Calculated results with some random noise added

With approximate HSE06, we obtain for the N_O-F_i pair in bixbyite In2O3 (remark: N_O–F_i can rearrange into a lower defect) a (-1/-2) level measured from the valence band maximum of 1.84 eV.
With approximate HSE06, we obtain for the Be_Al-Be_Al complex in wurtzite AlN (space group P63mc) a -1/-2 charge-state transition energy above the VBM of 2.75 eV.
Calculations on the Cl_O–V_O complex carrying total charge +3 in Ga2O3 (β-phase) with approximate HSE06 (remark: The guest and the vacancy have formal charges of one sign, so they may repel, and be kept together only by the definition) yield a hopping barrier for long-range diffusion (along [0 1 0]) of 1.59 eV.
With approximate HSE06, we obtain for the N_O-Zn_Ga complex in crystalline InGaZnO4, with Ga and Zn ordered in rows (remark: the host may rearrange around N_O–Zn_Ga(+4); N_O–Zn_Ga(+4) may not be converged; N_O(+4) may not be converged) a complex binding energy for total charge +4 of 1.62 eV.
Calculations on a complex of a single O vacancy and Al at a site normally held by Si at nearest-neighbour separation in α-quartz SiO2 with approximate HSE06 yield an equilibrium binding energy at the conduction band's bottom of 0.05 eV.
With approximate HSE06, we obtain for F substituting for O and a vacant Ti site side by side in anatase TiO2 (remark: the host may rearrange around F_O–v_Ti(+2); the host may rearrange around v_Ti(0)) a pair binding energy for a Fermi level at the host's own trapped hole's level of 0.56 eV.
With approximate HSE06, we obtain for a complex of copper substituting for zinc and gallium replacing a zinc atom in wurtzite ZnO a defect-pair binding energy for Cu_Zn(0) + Ga_Zn(+1) → Cu_Zn–Ga_Zn(+1) of -0.36 eV.
Calculations on the V_Al-H_i pair in rhombohedral LaAlO3 with approximate HSE06 yield a fixed-charge binding energy for v_Al(-3) + H_i(+1) → v_Al–H_i(-2) of 2.06 eV.
With approximate HSE06, we obtain for Ge substituting for Y next to Zr replacing an Y atom in cubic Y2O3 a -1/-2 level, VBM-referenced of 4.7 eV.
With approximate HSE06, we obtain for a nearest-neighbor pair of substitutional P on the Si sublattice and F in place of one O atom in ZrSiO4 (space group I41/amd) (remark: some electrons of F_O–P_Si(-4) may be the host's own; the host may rearrange around F_O(-1); some electrons of P_Si(-3) may be the host's own) a binding energy (attraction positive) for F_O(-1) + P_Si(-3) → F_O–P_Si(-4) of 2.17 eV.
Calculations on Te hopping via vacancies in SiC (space group P63mc) (4H, on Si's site, paired with a vacancy of Si, charge +1, unpaired electrons: 1) with approximate r2SCAN yield a migration barrier (within the (0 0 1) plane) of 5.91 eV.
Calculations on the Cd_Ga substitutional defect and the Ca_Ga substitutional defect side by side in wurtzite GaN (space group P63mc) with approximate HSE06 yield a binding energy (positive if they attract) (Ca_Ga(0) + Cd_Ga(-1) → Ca_Ga–Cd_Ga(-1)) of 0.08 eV.
With approximate HSE06, we obtain for substitutional Li on the Be site as a nearest neighbour of Li substituting for Be in wurtzite BeO a +1/0 thermodynamic level below the CBM of 9.04 eV.
Calculations on interstitial C beside Pt at a Si site in diamond cubic Si with approximate HSE06 (remark: Pt_Si–C_i(0) can rearrange into a lower defect; the host may rearrange around Pt_Si–C_i(0); Pt_Si–C_i can rearrange into a lower defect) yield an equilibrium binding energy at mid-gap of 1.37 eV.
With approximate HSE06, we obtain for a complex of Be at a B site and S at a N site in cubic BN a neutral binding energy of 6.81 eV.
With approximate HSE06, we obtain for a complex of Hf in place of one Al atom and N on the O site in θ-Al2O3 (space group C2/m) (remark: the host may rearrange around Hf_Al–N_O(+3)) a location of ε(+3/+2) above the valence band edge of -0.28 eV.
Calculations on a vacant O site with one F atom in place of a host O atom as its nearest neighbour in monoclinic HfO2 (space group P21/c) with approximate HSE06 yield a stabilization energy of the pair in F_O(+1) + v_O(-1) → F_O–v_O(0) of 0.44 eV.
With approximate r2SCAN, we obtain for mobile interstitial Cl carrying total charge -1 in zinc-blende GaP a migration enthalpy (in all three dimensions) of 1.08 eV.
With approximate HSE06, we obtain for the nearest-neighbour configuration of the V_S defect and Al at a site normally held by Zn in zinc-blende ZnS a defect-pair binding energy for Al_Zn(+1) + v_S(0) → Al_Zn–v_S(+1) of -0.54 eV.
With approximate HSE06, we obtain for a complex of a vacancy on the Se site and a missing Se atom in 2H-WSe2 (space group P63/mmc) (remark: at or just beyond a band edge in HSE06) a transition level above valence band (-1/-2) of 1.23 eV.
Calculations on Co interstitial, q = +1 in GaSb (zinc-blende, unpaired electrons: 2) with approximate r2SCAN (remark: The search reached its limit of time before it had tried every likely hop, so a lower path is likelier than usual) yield a hopping barrier for long-range diffusion (in all three dimensions) of 0.74 eV.
With approximate HSE06, we obtain for Sb on Ge's site next to Si on Ge's site in germanium a binding energy of the complex formed via Sb_Ge(+1) + Si_Ge(0) → Sb_Ge–Si_Ge(+1) of 0.59 eV.
With approximate HSE06, we obtain for Al on the Zr sublattice as a nearest neighbour of the N_O substitutional defect in HfZrO4 (space group Pc) (an ordered alloy) a transition level above valence band (+1/-1) of 1.98 eV.
Calculations on the Si-on-Sc substitution and Mg occupying one Sc site on neighbouring sites in bixbyite Sc2O3 with approximate HSE06 yield an energy of the 0/-2 transition below the conduction band bottom of 0.58 eV.